Surrogate-model predictions

Q: What does ML-estimated r2SCAN+rVV10 give for A15 Nb3Au(111) on top of trigonal MgBr2(0001) (remark: this method failed a lab check: work of separation)?
A: The work of separation is 0.51 J/m².

Q: What does ML-estimated r2SCAN+rVV10 give for cubic LaRh2(100) on top of cubic Fe(110)?
A: The work of separation is 3.44 J/m².

Task: estimate the ML-estimated r2SCAN+rVV10 result for CuAu(101)/TaN-terminated TaN(0001) (ε-TaN type) (remark: this method has passed no lab check, and failed one on pairs that react).
Answer: work of separation 1.94 J/m²

Task: estimate the ML-estimated r2SCAN+rVV10 result for orthorhombic Ti3B4(001) on top of tetragonal RbN3(101) (remark: this method failed a lab check: work of separation).
Answer: work of separation 0.59 J/m²

Task: estimate the ML-estimated r2SCAN+rVV10 result for rhombohedral BaGeF6(11-20) on top of MoSi2-type OsAl2(001).
Answer: work of separation 0.63 J/m²

Task: estimate the ML-estimated r2SCAN+rVV10 result for trigonal BaMg2Sb2(10-11) on top of tetragonal CsAgO(110).
Answer: work of separation 0.59 J/m²

Task: estimate the ML-estimated r2SCAN+rVV10 result for matlockite-type PbBrF(001) on top of cubic InP(100).
Answer: work of separation 0.48 J/m²

Q: What does ML-estimated r2SCAN+rVV10 give for cubic TiIr3(110) on top of cubic YB12(110)?
A: The work of separation is 4.85 J/m².

Task: estimate the ML-estimated r2SCAN+rVV10 result for monoclinic LuNbO4(010) on top of tetragonal RbAlF4(001).
Answer: work of separation 0.21 J/m²

Task: estimate the ML-estimated r2SCAN+rVV10 result for Pbcn Mo2C(101) on R-3m Ba2NF(01-12) (remark: this method failed a lab check: work of separation).
Answer: work of separation 1.84 J/m²

Task: estimate the ML-estimated r2SCAN+rVV10 result for trigonal SiTe2(01-11) on top of cubic Co2MnSi(110).
Answer: work of separation 1.83 J/m²

Q: What does ML-estimated r2SCAN+rVV10 give for cubic GaAs(111)A on top of trigonal La2O2S(0001)?
A: The work of separation is 1.27 J/m².

Task: estimate the ML-estimated r2SCAN+rVV10 result for fcc Pb(111) on top of tetragonal Ba4As2O(001) (remark: this method failed a lab check: work of separation).
Answer: work of separation 0.93 J/m²

Q: What does ML-estimated r2SCAN+rVV10 give for Na(110)/SiO2(101) (α-cristobalite type) (remark: this method failed a lab check: a work of adhesion's change between two substrates)?
A: The work of separation is 0.35 J/m².

Task: estimate the ML-estimated r2SCAN+rVV10 result for Pm-3m Fe4N(100) on I41/amd MoB(001).
Answer: work of separation 5.07 J/m²

Q: What does ML-estimated r2SCAN+rVV10 give for fcc Cu(111) on top of cubic RuAl(111)?
A: The work of separation is 3.82 J/m².

Q: What does ML-estimated r2SCAN+rVV10 give for NaCl-type ThGe(100) on top of rhombohedral NaTlO2(10-14) (remark: this method failed a lab check: work of separation)?
A: The work of separation is 2.25 J/m².

Q: What does ML-estimated r2SCAN+rVV10 give for tetragonal CaMoO4(112) on top of rhombohedral RbLuO2(10-14)?
A: The work of separation is 0.87 J/m².

Q: What does ML-estimated r2SCAN+rVV10 give for trigonal CdAs2O6(10-10) on top of cubic BaSe(100)?
A: The work of separation is 0.85 J/m².

Task: estimate the ML-estimated r2SCAN+rVV10 result for tetragonal CoGa3(001) on top of cubic TbHg(111).
Answer: work of separation 2.73 J/m²

Task: estimate the ML-estimated r2SCAN+rVV10 result for Fm-3m Ag(100) on P-6m2 WN(10-12).
Answer: work of separation 3.06 J/m²

Q: What does ML-estimated r2SCAN+rVV10 give for tetragonal LaOBr(001) on top of trirutile MgTa2O6(100)?
A: The work of separation is 0.25 J/m².

Q: What does ML-estimated r2SCAN+rVV10 give for rhombohedral RbDyO2(10-11) on top of tetragonal AlGaAs2(100) [zincblende (110)]?
A: The work of separation is 1.13 J/m².

Q: What does ML-estimated r2SCAN+rVV10 give for Pm-3m LuMg(100) on I-42d AgInSe2(101) (remark: this method failed a lab check: work of separation)?
A: The work of separation is 3.22 J/m².

Q: What does ML-estimated r2SCAN+rVV10 give for rhombohedral CuGaO2(01-12) on top of rhombohedral B6As(10-11)?
A: The work of separation is 1.35 J/m².

Q: What does ML-estimated r2SCAN+rVV10 give for cubic Si(110) on top of trigonal MgO2H2(0001)?
A: The work of separation is 0.32 J/m².

Q: What does ML-estimated r2SCAN+rVV10 give for α-Pt2Si(100) on top of cubic SrZrO3(100) (remark: this method failed a lab check: work of separation)?
A: The work of separation is 1.23 J/m².

Q: What does ML-estimated r2SCAN+rVV10 give for rhombohedral NaYS2(0001) on top of hexagonal CdS(0001)B?
A: The work of separation is 0.99 J/m².

Task: estimate the ML-estimated r2SCAN+rVV10 result for Immm RbO(011) on Fm-3m KCl(110).
Answer: work of separation 0.26 J/m²

Q: What does ML-estimated r2SCAN+rVV10 give for Cd(0001)/wurtzite-structured GaN(11−20) (remark: this method failed its lab check)?
A: The work of separation is 1.03 J/m².

Task: estimate the ML-estimated r2SCAN+rVV10 result for anti-ThCr2Si2-type Gd2BiO2(001) on top of C49 ZrSi2(010).
Answer: work of separation 2.71 J/m²

Q: What does ML-estimated r2SCAN+rVV10 give for monoclinic TaS3(10-2) on top of hexagonal CuS(0001)?
A: The work of separation is 0.5 J/m².